ML estimates.

Formula  Symmetry  Theory  E_form [eV/atom]
C26H28Cl2N4O2RuSe2  C2  ML-r2SCAN+rVV10  -0.12